Approximate values from a learned model for known or invented materials

Task: estimate the ML-r²SCAN result for La$_{4}$Ga$_{3}$CoPt$_{8}$ in R$\bar{3}$m.
Answer: imaginary dielectric function ε$_{2}$ (interband only) at 5 eV 8.09

Q: What does ML-r²SCAN give for Mn$_{6}$IrCu$_{5}$ in Pbcn?
A: The imaginary dielectric function ε$_{2}$ (interband only) at 5 eV is 7.46.

Task: estimate the ML-r²SCAN result for Mg$_{3}$Rh$_{2}$P in R3.
Answer: imaginary dielectric function ε$_{2}$ (interband only) at 5 eV 6.87

Task: estimate the ML-r²SCAN result for Sr$_{3}$GaZn$_{4}$ in P4/mmm.
Answer: imaginary dielectric function ε$_{2}$ (interband only) at 5 eV 3.76

Task: estimate the ML-r²SCAN result for Hf$_{5}$AgSb$_{3}$ in P6$_{3}$/mcm.
Answer: imaginary dielectric function ε$_{2}$ (interband only) at 5 eV 11.6

Q: What does ML-r²SCAN give for Ba3Zn2Cr2NiN2 in P4/mmm?
A: The imaginary dielectric function ε$_{2}$ (interband only) at 5 eV is 4.55.

Q: What does ML-r²SCAN give for Ti$_{2}$NiPdZr$_{2}$Ga$_{2}$ in Cmmm?
A: The imaginary dielectric function ε$_{2}$ (interband only) at 5 eV is 9.4.

Q: What does ML-r²SCAN give for Y5CuZn2 in I4/mcm?
A: The imaginary dielectric function ε$_{2}$ (interband only) at 5 eV is 5.52.

Task: estimate the ML-r²SCAN result for IrVSn$_{4}$ in P4/mmm.
Answer: imaginary dielectric function ε$_{2}$ (interband only) at 5 eV 11.7

Task: estimate the ML-r2SCAN+rVV10 result for Ti$_{3}$CTe$_{3}$ in P2$_{1}$/m.
Answer: imaginary dielectric function ε$_{2}$ (interband only) at 5 eV 9.1

Task: estimate the ML-r²SCAN result for CrFe$_{2}$SC in P4/mmm.
Answer: imaginary dielectric function ε$_{2}$ (interband only) at 5 eV 8.03

Task: estimate the ML-r²SCAN result for AlRh$_{6}$In$_{6}$ in Immm.
Answer: imaginary dielectric function ε$_{2}$ (interband only) at 5 eV 8.9

Task: estimate the ML-r²SCAN result for MnNi$_{2}$Au in P4/mmm.
Answer: imaginary dielectric function ε$_{2}$ (interband only) at 5 eV 5.65

Q: What does ML-r²SCAN give for La$_{3}$Ru$_{2}$Au in P4/mmm?
A: The imaginary dielectric function ε$_{2}$ (interband only) at 5 eV is 8.35.

Q: What does ML-r²SCAN give for HfNb2Au6 in R-3m?
A: The imaginary dielectric function ε$_{2}$ (interband only) at 5 eV is 10.0.

Q: What does ML-r²SCAN give for Hf4Mg8AgRh11 in R-3m?
A: The imaginary dielectric function ε$_{2}$ (interband only) at 5 eV is 9.2.

Q: What does ML-r²SCAN give for TmZr$_{3}$Sc$_{3}$Nb$_{3}$Zn$_{12}$ in P4/nmm?
A: The imaginary dielectric function ε$_{2}$ (interband only) at 5 eV is 7.55.

Task: estimate the ML-r2SCAN+rVV10 result for ScAuBi in F-43m.
Answer: imaginary dielectric function ε$_{2}$ (interband only) at 5 eV 8.40

Task: estimate the ML-r²SCAN result for RuAs$_{3}$ in Im$\bar{3}$.
Answer: imaginary dielectric function ε$_{2}$ (interband only) at 5 eV 14.2

Task: estimate the ML-r²SCAN result for La24Al4Pt3Au2 in P4/nmm.
Answer: imaginary dielectric function ε$_{2}$ (interband only) at 5 eV 5.70

Q: What does ML-r²SCAN give for Mn$_{2}$Al$_{9}$Ga$_{3}$B$_{17}$ in Pmm2?
A: The imaginary dielectric function ε$_{2}$ (interband only) at 5 eV is 10.9.

Task: estimate the ML-r²SCAN result for Ca$_{4}$Ag$_{2}$O in I4/mmm.
Answer: imaginary dielectric function ε$_{2}$ (interband only) at 5 eV 3.20

Task: estimate the ML-r²SCAN result for Sc$_{3}$C in Pnma.
Answer: imaginary dielectric function ε$_{2}$ (interband only) at 5 eV 6.27

Q: What does ML-r²SCAN give for Ge9Y2Sn in P4/mmm?
A: The imaginary dielectric function ε$_{2}$ (interband only) at 5 eV is 5.53.